Values estimated by a neural network (not first-principles results)

Calculations on melt-quenched amorphous Hf₁₄As₂₁Se₆₅ (at.%) with ML-r2SCAN+rVV10 (remark: a learned potential made the glass) yield an energy of formation of -0.48 eV/atom.
Calculations on melt-quenched amorphous (SiO₂)₀.₇₉₁(La₂O₃)₀.₁₃(SrO)₀.₀₇₉ with ML-r2SCAN+rVV10 (remark: a learned potential made the glass) yield an energy of formation of -3.21 eV/atom.
Calculations on amorphous Zr48Mo41Ni11 with ML-r2SCAN (remark: a learned potential made the glass) yield an energy of formation of 0.09 eV/atom.
Calculations on melt-quenched amorphous In₄₅As₂₅Se₃₀ (at.%) with ML-r2SCAN+rVV10 (remark: a learned potential made the glass) yield an energy of formation of -0.36 eV/atom.